Predictions of a model fitted to DFT for known or invented materials

ML-r²SCAN+rVV10 with HSE06 band edges predicts that α-In2Se3 monolayer (tetrahedral indium down) on an yttrium(0001) electrode (remark: this method failed a lab check) has an n-type SBH of 0.39 eV.
ML-DFT (r2SCAN) predicts that Al6BC5Ta3 (space group P6_3/mmc, no. 194) has a bulk modulus of 210 GPa.
ML-r²SCAN+rVV10 predicts that C4Hf8N3 (space group Cm, no. 8) has a bulk modulus of 239 GPa.
ML-r²SCAN+rVV10 with HSE06 band edges gives magnesium stannide (111) (Fm-3m) with a Hg3S2Cl2(100) (I2_13) overlayer an Ev(Hg3S2Cl2) - Ev(Mg2Sn) of -2.68 eV.
ML-r²SCAN+rVV10 predicts that glassy ZnO–In2O3–SnO2–Ga2O3 (51.9 mol% ZnO, 22.1 mol% In2O3, 18.2 mol% SnO2, 7.8 mol% Ga2O3) (remark: a learned potential made the glass) has an elastic modulus (E) of 107 GPa.
ML-DFT (r2SCAN) predicts that N6NiSi2 (space group P-62m, no. 189) has a formation enthalpy of -0.25 eV per atom.
ML-DFT (r2SCAN) gives a Na4O12Ti5(11-1) slab (space group Cm, no. 8) (from the bulk band edges) a valence band maximum below the vacuum level of 6.01 eV.
ML-HSE06 + SOC gives Cd0.875Mg0.125Se/GaAs on GaAs(110) (remark: this method failed a lab check) an Ec(GaAs) - Ec(Cd0.875Mg0.125Se) of 0.44 eV.
ML-r²SCAN with HSE06 band edges gives a HfOs contact on SiGe(100) (remark: this method failed a lab check) an n-type SBH of 0.50 eV.
ML-DFT (r2SCAN) gives the iridium–platinum anti-site defect pair in CaIr2O12Pt2Sr3 (space group C2/m, no. 12) (charge: 0) a swap energy ΔE_swap for two nearby atoms of -0.06 eV.
ML-r²SCAN with HSE06 band edges gives a purple plague contact on silicon(111), with interfacial B (remark: this method failed a lab check) an n-type SBH of 0.88 eV.
ML-DFT (r2SCAN) predicts that glassy SiO2–CaO–BaO (52 mol% SiO2, 28 mol% CaO, 20 mol% BaO) (remark: a learned potential made the glass) has a static dielectric constant of 9.2.
ML-DFT-PBEsol gives Al4Ge8La4Mn3Ni (space group Ima2, no. 46) a bulk modulus of 92 GPa.
ML-DFT (r2SCAN) predicts that melt-quenched amorphous Ni52W20Fe20Si8 (at.%) (remark: a learned potential made the glass) has an E_form of 0.06 eV per atom.
ML-DFT (r2SCAN) gives a zirconium contact on O-terminated diamond(110) an interface energy E_int of -4.91 J/m2.
ML-hybrid DFT (HSE06) predicts that glassy SiO2–Al2O3–La2O3 (59.2 mol% SiO2, 24.6 mol% Al2O3, 16.2 mol% La2O3) (remark: a learned potential made the glass) has an estimated Eg including tail states of 5.63 eV.
ML-DFT (r2SCAN) predicts that PdSb on ZnO(10-10) has an interface energy E_int of 1.18 J/m2.
ML-r²SCAN+rVV10 gives Ba(110) on In2O3(110) (bixbyite structure) (remark: this method failed a lab check) an interface separation energy of 2.28 J/m2.
ML-r²SCAN+rVV10 with HSE06 band edges predicts that Fd-3m HfMo2(110) on P-3m1 CaZn2Sb2(0001) (remark: this method failed a lab check) has an n-type SBH of 0.33 eV.
ML-r²SCAN+rVV10 with HSE06 band edges gives the potassium bromide (110)–cerium(001) interface an n-type SBH of 0.97 eV.
ML-r²SCAN with hybrid band edges predicts that the a-Ba2Nb2O7/gallium nitride heterojunction (remark: a learned potential made the glass; this method failed a lab check) has an Ec(Ba2Nb2O7) - Ec(GaN) of 1.63 eV.
ML-DFT (r2SCAN) gives an AlO21Si6Y5(021) slab (space group C2, no. 5) a specific surface energy of 1.30 J/m2.
ML-DFT (r2SCAN) gives SnZr on amorphous HfO2 (remark: a learned potential made the glass) an unrelaxed W_sep of 1.64 J/m2.
ML-r²SCAN+rVV10 with HSE06 band edges predicts that molybdenum ditelluride (0001) (P6_3/mmc) with an yttrium orthovanadate (100) (I4_1/amd) overlayer has an Ev(YVO4) - Ev(MoTe2) of -3.40 eV.
ML-r²SCAN+rVV10 gives a GaInMg5Sc(100) slab (space group P4/mmm, no. 123) a work function Φ of 3.76 eV.
ML-DFT (r2SCAN) predicts that Bi6PTi12Zr8 (space group I4_1md, no. 109) has a plasma energy of 1.76 eV.
ML-r²SCAN+rVV10 gives R-3m PtCoO2(01-12) on P3121 BiPO4(10-10) (remark: this method failed a lab check) a work of separation per unit area of 0.75 J/m2.
ML-hybrid DFT (HSE06) gives the point defect O(i) in Al2B2CaO7 (space group R32, no. 155) (remark: further charges may be stable) a (+1/0) CTL above the VBM of 0.82 eV.
ML-DFT (r2SCAN) predicts that glassy SiO2–SrO–CaO (69 mol% SiO2, 25 mol% SrO, 6 mol% CaO) (remark: a learned potential made the glass) has a static dielectric constant of 6.95.
ML-r²SCAN+rVV10 with HSE06 band edges gives magnesium germanium phosphide (110) (I-42d) contacted by dinickel silicide (100) (Pnma) (remark: this method failed a lab check) an n-type SBH of 1.03 eV.
ML-r²SCAN+rVV10 with HSE06 band edges gives zirconium disulfide monolayer on a tantalum nitride (100) electrode (remark: this method failed a lab check) an n-type SBH of 0.36 eV.
ML-r²SCAN+rVV10 gives SrAgP(10-12) (P6_3/mmc) on top of InGaP2(100) (P-4m2) [zincblende (110)], lattice match 3 (remark: this method failed a lab check) a work of separation per unit area of 1.14 J/m2.